Compound & Space group & System & Functional & Remark & Result \\
\hline
In₀.₉₃₇₅Al₀.₀₆₂₅As₀.₈₇₅Sb₀.₁₂₅/InₓGa₁₋ₓAs (x = 0.5) heterojunction, strained to InP (001) & - & - & ML-HSE06 + spin-orbit coupling & this method failed a lab check & electron barrier from the first layer into the second 0.1 eV \\
Cu₂GeF₈ & C2/m & - & ML-r2SCAN+U & - & hole mass 9 m_e \\
CdAg2Sn7Se2S4 & I-42m & neutral Cd vacancy, Cd-rich & ML-r2SCAN+rVV10 & - & formation energy 0.9 eV \\
K₃Ac₂Cr₆BO₂₄ & P2₁/c & - & ML-DFT (r2SCAN) & - & formation energy -2.3 eV per atom \\